Estimates, from a fitted model

For each compound: ML-estimated band gap [electron-volts]; ML-estimated Debye temperature [kelvin]
Be0.92Cd0.08Te is 2.81 300
Cu0.08V1.92O5 is 1.91 450
PtSe1.8S0.2 is 0.88 210
TlP is 0.41 200
Na2HgSiTe4 is 1.18 140
Gd0.1Yb0.9VO4 is 3.73 420
Sb2TeI8 is 1.61 110
InP0.96Sb0.04 is 1.25 300
ordered Sn0.5Ge0.5S2 is 3.07 220
NdAgS2 is 2.15 250
Be2SbN3 is 3.14 720
Ca0.75Sr0.25HgSnS4 is 2.40 210
Tb3LuSe6 is 1.35 230
Ho3Fe5O12 is 1.94 500
Nd4SrSe6O is 2.07 240
GeTe0.8O0.2 is 0.65 200
Be2.85Ca0.15N2 is 3.95 1100
MgBa2RhO6 is 0.85 390
RbTb(CrO4)2 is 2.39 290
Ir0.67S0.1Se1.9 is 0.79 270
Sb0.9Cl0.1 (space group R-3m) is 0.55 170
RbTe0.8Se0.2 is 1.53 140
Fe6Sn3Hg3P2O17 is 2.11 330
Al1.02In1.96Ag0.102Ga0.918P4 is 2.15 360